Sc₃Fe₃Ni₄Ge₁₀ (I4̄m2, #119) / ML-DFT-r2SCAN / mean sound speed 3.30 km/s
Sr₂Ta₆O₁₅(SeO₃)₂ (C2/m, #12) / ML-DFT-r2SCAN / mean sound speed 3.31 km/s
Sc3ZnNi2Pt6Rh4 (C2/m) / ML-DFT-r2SCAN / mean sound speed 2.82 km/s
Sc₈CoCu₂ (C2/m, #12) / ML-DFT-r2SCAN / mean sound speed 3.36 km/s
Cr₇In₂ (Pbca, #61) / ML-DFT-r2SCAN / mean sound speed 3.29 km/s
TcBiFe₂O₆ (R3, #146) / ML-r²SCAN+U / mean sound speed 3.24 km/s
Y8Zr5Co10Si2Ni4 (Cmcm) / ML-DFT-r2SCAN / mean sound speed 2.85 km/s
C₈H₁₀Br₂MnF₄O₂ (C2/c, #15) / ML-r²SCAN+rVV10 / mean sound speed 1.88 km/s
BaB4N5H (Cmcm) / ML-DFT-r2SCAN / mean sound speed 4.33 km/s
Ag₂CuInTe₄ (I4̄, #82) / ML-DFT-r2SCAN / mean sound speed 1.22 km/s
SrCuCoGa2 (I-4m2) / ML-DFT-r2SCAN / mean sound speed 2.61 km/s
WPd₂Ir (I4/mmm, #139) / ML-DFT-r2SCAN / mean sound speed 3.01 km/s
Y2V2O7 (P1) / ML-r²SCAN+U / mean sound speed 3.92 km/s
Hf₄CrSn₄Mo₃O₂₄ (P4̄2m, #111) / ML-r²SCAN+U / mean sound speed 4.21 km/s
Na₆ZnIrAu (P4₂nm, #102) / ML-DFT-r2SCAN / mean sound speed 1.68 km/s
Ba3MoN4 (Pnma) / ML-DFT-r2SCAN / mean sound speed 2.26 km/s
Pd₄AuGaP (P4/mmm, #123) / ML-DFT-r2SCAN / mean sound speed 2.25 km/s
V₂SiPd₉ (P4/mmm, #123) / ML-DFT-r2SCAN / mean sound speed 3.01 km/s
LuMg₂GeN (P4/mmm, #123) / ML-DFT-r2SCAN / mean sound speed 4.06 km/s
BaNi₃S₃ (P6₃/m, #176) / ML-DFT-r2SCAN / mean sound speed 2.65 km/s
Ti₄InBi (Cmmm, #65) / ML-DFT-r2SCAN / mean sound speed 2.49 km/s
Mn₃TiSb₂P₂ (P3m1, #156) / ML-DFT-r2SCAN / mean sound speed 3.08 km/s
CaLa4S5 (C2/m) / ML-DFT-r2SCAN / mean sound speed 3.23 km/s
PaCuSi (P6₃/mmc, #194) / ML-DFT-r2SCAN / mean sound speed 3.07 km/s